ML-r²SCAN+rVV10 with HSE06 band edges predicts that tin disulfide (0001) (P3̄m1) grown on barium selenide (100) (Fm3̄m) has a valence band offset ΔEv (positive if lower in the substrate) of -1.7 eV.
ML-DFT-HSE06 gives the (001) surface plane of LiNbWO₆ [P4̄2₁m, no. 113] (from the bulk band edges) a valence band maximum below the vacuum level of 7.5 eV.
ML-r²SCAN+rVV10 predicts that 2L-ZrIrSe₄ (remark: this method failed a lab check) has an ideal work of separation of 0.36 J/m^2.
ML-DFT-r2SCAN gives the interface between ScRu and AlGaN₂(0001) an interface energy of 0.8 J/m^2.
ML-r²SCAN+rVV10 gives amorphous Si80N20 oxynitride with 42% N (remark: a learned potential made the glass) an energy of formation of -1.9 eV atom⁻¹.
ML-r²SCAN with HSE06 band edges predicts that the interface between HfSn and cadmium sulfide (0001) (remark: this method failed a lab check) has a Schottky barrier height for electrons of -0.2 eV.
ML-DFT-r2SCAN gives crystalline Ru₃CuN₄ on a-ZrO₂ (remark: a learned potential made the glass; this method failed a lab check) an effective metal work function of 4.3 eV.
ML-DFT-r2SCAN gives amorphous Ge20In17Te63 (remark: a learned potential made the glass) a dielectric constant κ (static) of 26.
ML-DFT-r2SCAN predicts that La₃Co₂ [R3̄c, no. 167] has a plasma frequency of 2.4 eV.
ML-r²SCAN+rVV10 gives the (100) surface plane of Sb₂Si₂O₇ [Fdd2, no. 43] a valence band maximum below the vacuum level of 6.6 eV.
ML-HSE06+SOC predicts that the AlGaSb (Al fraction 0.9375)–InAlAs (In fraction 0.9375) heterointerface, (001) orientation, at the in-plane lattice constant of In₀.₉₃₇₅Al₀.₀₆₂₅As (remark: this method failed a lab check) has a valence band offset ΔEv (positive if lower in the second layer) of 0.3 eV.
ML-DFT-r2SCAN gives a-Co₇₉Fe₁₂Hf₉ (remark: a learned potential made the glass) an energy of formation of 0.0 eV atom⁻¹.
ML-DFT-HSE06 gives the (101) surface of Sr4MgTe5 [I4] (from the bulk band edges) a valence band maximum below the vacuum level of 5.0 eV.
ML-HSE06+SOC predicts that the In₀.₁₈₇₅Al₀.₆₂₅Ga₀.₁₈₇₅As–gallium arsenide heterointerface, (001) orientation, at the in-plane lattice constant of GaAs (remark: this method failed a lab check) has a conduction band offset ΔEc (positive if lower in the first layer) of -0.3 eV.
ML-r²SCAN+U predicts that Sr₄BeUO₈ [Cmmm, no. 65] has a static dielectric constant of 16.
ML-DFT-r2SCAN predicts that Ca₃Al₈MoO₁₆ [P1, no. 1] has a mh* of 15 m0.
ML-r²SCAN+rVV10 with HSE06 band edges predicts that CuAu(101) on GeO2(100) (rutile structure) has a Schottky barrier height for electrons of -0.2 eV.
ML-r²SCAN+rVV10 predicts that I41/amd Sn(100) on Pnma InSbS3(001) (remark: this method failed a lab check) has a work of separation W_sep of 0.3 J/m^2.
ML-r²SCAN+rVV10 predicts that a GeAsSe(001) (Pnna)/BaPdS₂(110) (Cmcm) stack (remark: this method failed a lab check) has a work of separation W_sep of 0.3 J/m^2.
ML-DFT-r2SCAN predicts that Li₄Lu₂O₅ [Cmmm, no. 65] has a rigidity modulus of 67 GPa.
ML-r²SCAN+rVV10 with HSE06 band edges predicts that zinc tungstate (110) (P2/c) grown on strontium titanate (100) (Pm3̄m) has a valence band offset ΔEv (positive if lower in the substrate) of -1.0 eV.
ML-DFT-r2SCAN predicts that neutral V_O in Ba₂TaHfO₅ [Ima2, no. 46] (μ_O at the O-rich limit) has a formation energy of 6.4 eV.
ML-r²SCAN+rVV10 gives CdAl₂SiN₄ [Pc, no. 7] an electron effective mass of 0.3 m0.
ML-r²SCAN+rVV10 gives the (010) surface plane of CuZn₂AlS₄ [Pc, no. 7] (from the bulk band edges) a valence band maximum below the vacuum level of 5.7 eV.
ML-DFT-r2SCAN gives Mn₂CoPd₂ [I4/mmm, no. 139] a rigidity modulus of 65 GPa.
ML-DFT-r2SCAN gives the (310) surface plane of LaSc₂Ir₃ [I4, no. 79] a surface energy of 1.5 J/m^2.
ML-r²SCAN+rVV10 gives K8Rb8S7O [I422] an electron effective mass of 0.4 m0.
ML-DFT-PBEsol predicts that the (011) surface of V6O [Fddd] has a workfunction of 3.9 eV.
ML-r²SCAN+rVV10 with HSE06 band edges predicts that As_Al in ordered AlAs₀.₅P₀.₅ [P4̄m2, no. 115] (growth conditions most conducive to defect formation) (remark: further charges may be stable) has a defect formation energy with EF halfway between the VBM and CBM of 1.6 eV.
ML-r²SCAN+rVV10 predicts that Li₇SbSe₂ [I4/mmm, no. 139] has a rigidity modulus of 29 GPa.
ML-r²SCAN with HSE06 band edges gives the interface between MgIn and c-BN(001) (remark: this method failed a lab check) a Schottky barrier height for electrons of 3.0 eV.
ML-DFT-r2SCAN predicts that a-SiO₂/(Ce,Zr)Ox/a-HfO₂ (Ce:Zr = 75:25 in the interlayer) (remark: a learned potential made the glass; this method failed a lab check; the HfO2 is largely crystalline) has a ΔVt of -0.44 V.